Machine-learning estimates, not calculations

compound, space group, system, method, remark, result
zinc-blende AlAs, -, nearest-neighbour pair of an interstitial H atom and the C-on-Al substitution, ML-estimated HSE06, -, binding energy (positive if they attract) (C_Al(+1) + H_i(+1) → C_Al–H_i(+2)) 0.46 eV
hexagonal La2O3, -, nearest-neighbor pair of a Ta_La substitution and a Fe atom occupying a La site, surrogate HSE06, shallow levels aren't counted, "+4/+3 level, VBM-referenced 0.13 eV"
wurtzite GaN, P63mc, Ga_i defect directly beside the Lu_Ga substitutional defect, surrogate HSE06, -, fixed-charge binding energy for Lu_Ga(0) + Ga_i(+1) → Lu_Ga–Ga_i(+1) 0.39 eV
cubic diamond (C), -, nearest-neighbor pair of interstitial hydrogen and a B_C substitution, ML-estimated HSE06, shallow levels aren't counted, ε(0/-1) − E_V 3.82 eV
α-Al2O3, R-3c, "nearest-neighbor pair of an extra, interstitial lithium atom and nitrogen at an oxygen site", ML-estimated HSE06, -, binding energy of the -2 complex 0.03 eV
HfZrO4, Pc, "Al occupying one Zr site adjacent to a single Ag atom replacing Hf, an ordered alloy", estimated HSE06, shallow levels aren't counted, transition level below conduction band (0/-1) 4.58 eV
alpha-quartz SiO2, P3221, C atom occupying a Si site next to a Li atom at an interstitial site, ML-predicted HSE06, -, energy gain upon C_Si(0) + Li_i(0) → C_Si–Li_i(0) 1.89 eV
rhombohedral LaAlO3, R-3c, In replacing a La atom beside a Be atom occupying a La site, ML-predicted HSE06, shallow levels aren't counted, transition level above valence band (+3/+2) 0.05 eV